Rough figures, taken from calculations and perturbed at random.

The entry for amorphous HfSiO$_{4}$ covered by largely disordered MgPt (remark: a learned potential made the glass) records the approximate DFT (r2SCAN) unrelaxed W$_{sep}$ as about 2.8 J m⁻².
The approximate r²SCAN+rVV10 number for the unrelaxed work of adhesion of monolayer PtSe$_{2}$ contacted by Ga(010) is about 0.5 J m⁻².
The unrelaxed work of adhesion that approximate r²SCAN+rVV10 assigns to monolayer PdSe$_{2}$ contacted by TiTe$_{2}$ is about 0.3 J m⁻².
For monolayer SnO contacted by Hf(10-10) (remark: the sheet didn't stay whole), we find the approximate r²SCAN+rVV10 unrelaxed work of adhesion to be 3.20 J m⁻².
Next is amorphous HfO$_{2}$ covered by MoZn (remark: a learned potential made the glass), where approximate DFT (r2SCAN) puts the unrelaxed W$_{sep}$ at 0.92 J m⁻².
The approximate DFT (r2SCAN) unrelaxed W$_{sep}$ for amorphous Al$_{2}$O$_{3}$ covered by crystalline Mo$_{3}$TiN$_{4}$, with 2 interfacial O atoms per nm² (remark: a learned potential made the glass) is about 2.6 J m⁻².
Property: unrelaxed W$_{sep}$; system: amorphous Al$_{2}$O$_{3}$ covered by crystalline TaW (remark: a learned potential made the glass); approximate DFT (r2SCAN) value: 3.55 J m⁻².
If approximate r²SCAN+rVV10 is used for monolayer PdSe$_{2}$ contacted by IrTe$_{2}$, the resulting unrelaxed work of adhesion is 0.99 J m⁻².
The approximate r²SCAN+rVV10 functional places the unrelaxed work of adhesion for monolayer MoSSe (Se side down) contacted by ZrSiS at about 0.42 J m⁻².
